Surrogate-model predictions

Q: What does ML-r2SCAN+rVV10 give for the Sr3Sn2O7(100) (Cmcm)/CdS(110) (F-43m) interface?
A: The work per unit area to separate the interface into two free surfaces is 0.61 J m-2.

Task: estimate the ML-r2SCAN+rVV10 result for the YH2(110) (Fm-3m)/IrO2(100) (P42/mnm) interface.
Answer: work per unit area to separate the interface into two free surfaces 3.42 J m-2

Task: estimate the ML-r2SCAN+rVV10 result for P63/mcm Zr5Al3C(0001) on R-3m PdCoO2(0001).
Answer: work per unit area to separate the interface into two free surfaces 5.4 J m-2

Q: What does ML-r2SCAN+rVV10 give for the HfC(100) (Fm-3m)/LaAlO3(01-12) (R-3c) interface (remark: this method failed a lab check: work of separation)?
A: The work per unit area to separate the interface into two free surfaces is 1.14 J m-2.

Task: estimate the ML-r2SCAN+rVV10 result for the CuS(0001) (P63/mmc)/CeO2(111) (Fm-3m) interface (remark: this method failed a lab check: work of separation).
Answer: work per unit area to separate the interface into two free surfaces 1.26 J m-2

Q: What does ML-r2SCAN+rVV10 give for the La3TaO7(100) (Cmcm)/Cu2ZnSnS4(001) (I-4) interface?
A: The work per unit area to separate the interface into two free surfaces is 1.78 J m-2.

Task: estimate the ML-r2SCAN+rVV10 result for P63/mcm Hf5Ge3(10-10) on P6/mmm TiB2(0001).
Answer: work per unit area to separate the interface into two free surfaces 5.68 J m-2

Task: estimate the ML-r2SCAN+rVV10 result for the Pd3Sn(111) (Pm-3m)/ScAl3N4(010) (Cm) [wurtzite (11-20)] interface (remark: this method failed a lab check: work of separation).
Answer: work per unit area to separate the interface into two free surfaces 1.73 J m-2